Properties predicted by machine learning for possibly hypothetical materials (not first-principles results):

Calculations on (C6H8N4)Br2 [C2/m] with ML-r2SCAN+rVV10 yield an electron effective mass mn* (density of states) of 4.4 m0.
Calculations on Mg7Zn7InPS18 [P-4] with ML-DFT-r2SCAN yield an electron effective mass mn* (density of states) of 0.43 m0.
Calculations on GaB3O6 [P21/c] with ML-DFT-r2SCAN yield an electron effective mass mn* (density of states) of 0.66 m0.
With ML-r2SCAN+U, we obtain for CoW(PO4)2 [P21/c] an electron effective mass mn* (density of states) of 9.8 m0.